Output of a DFT surrogate for real and hypothetical materials.

ML-r2SCAN+rVV10 with HSE06 band edges predicts that an InGaP$_2$(112) [zincblende (110)]/SnO$_2$(100) stack has a conduction-band offset (InGaP$_2$ minus SnO$_2$) of 1.66 eV.
ML-r2SCAN+rVV10 predicts that KAgPS$_3$ (space group C2/m, no. 12) has a predicted volume deformation potential of the band gap a$_V$ of 0.84 eV.
ML-r2SCAN+rVV10 predicts that KIF$_2$ (space group P2$_1$/c, no. 14) has an electron DOS effective mass of 1.79 mₑ.
ML-r2SCAN and r2SCAN+rVV10 gives Tl$_4$SrCl$_6$ (space group R$\bar{3}$c, no. 167) a linear birefringence of 0.033.
ML-r2SCAN+rVV10 shifted to the HSE06 gap gives Ba$_4$Sb$_2$O (space group I4/mmm, no. 139) a n(0) of 2.83.
ML-r2SCAN predicts that CaTe$_4$PbO$_{10}$ (space group R3, no. 146) has a lattice vibrational free energy at 298 K of 16 meV per atom.
ML-r2SCAN gives ZnSO$_4$ (space group Pmn2$_1$, no. 31) a specific heat at constant volume at 298 K of 0.599 kJ/(kg K).
ML-r2SCAN+rVV10 gives the interface between Ca(111) and layered boron nitride-structured BN(0001) (remark: this method failed a lab check) a contact angle of 114 degrees.
ML-r2SCAN+rVV10 gives amorphous SiO$_2$-La$_2$O$_3$-Al$_2$O$_3$ (molar ratio 52.9:23.5:23.5) (remark: a learned potential made the glass) a mean bond distance of 2.076 Å.
ML-r2SCAN+rVV10 predicts that C$_{22}$Hg$_{24}$CuN$_4$O$_4$ (space group P$\bar{1}$, no. 2) has a universal anisotropy index A^U of 10.8.
ML-r2SCAN with HSE06 band edges gives Cl substituting for O in Mg$_2$SiO$_4$ (space group Imma, no. 74) (in the growth that favours it most) (remark: further charges may be stable) a ΔE$_f$(q = +1) with the Fermi energy at the VBM of -0.61 eV.
ML-PBEsol gives CdZr3C2 (space group P63/mmc) a Young's modulus of 175 GPa.
ML-r2SCAN gives PtHfGe4 (space group P6/mmm) a heat of formation with spin-orbit effects included of -0.27 eV atom⁻¹.
ML-r2SCAN predicts that Te6Rh5Zn7 (space group P63/mcm) has a reflectance at a wavelength of 633 nm of 43.8 %.
ML-r2SCAN gives Y$_2$MnInN (space group P4/mmm, no. 123) a universal anisotropy index A^U of 0.34.
ML-r2SCAN gives YNiRhAl$_2$ (space group I$\bar{4}$m2, no. 119) a maximum plasma energy ħω_p of 5.52 eV.